Estimates, from a fitted model

Columns: ML-estimated band gap [electronvolts]; ML-estimated shear modulus [GPa]
RbEuPSe4 is 1.93 10.0
MgZn2In2Se6 is 2.24 19.1
Rb2AgP is 1.41 9.2
Ag2Cu0.92Mg0.08AlF7 (Imma, orthorhombic) is 3.64 25.0
Bi0.9Sb1.1Te2S is 0.30 19.5
InBiCuSe3 is 0.84 17.3
CsMg0.04W1.96O6 is 2.80 49.3
Te0.25S0.75O2 is 3.55 11.2
NaGa(PS3)2 is 3.04 12.1
La0.995Ce0.005Cl3 is 6.82 16.0
FeCrSbS4 is 0.78 27.5
Eu3Si2Ag2Se8 is 2.17 18.8
Rb2Ga2SiS6 is 3.63 13.3
P2Pt2.85Fe0.15S8 is 1.89 13.3
SbBrN2 is 2.63 11.8
K6Eu3V6CdS22 is 1.14 11.2
ZrS0.02O1.98 is 5.28 94
Ni0.2Zn0.8Fe2O4 is 1.95 63
Bi3.3La0.7Ti3O12 is 3.58 56
VHg3(TeCl3)2 is 2.27 8.8
Be3NiTe4 is 0.70 29.0
Zr0.42Ti0.58O2 is 3.56 87
AlTa(TeO4)2 is 4.10 47.9
Tl3C6SO2 is 2.56 11.8